1. intermetallic MnBi(11-22) slab (space group #194): ML-r²SCAN S adsorption energy (r2SCAN) -0.9 eV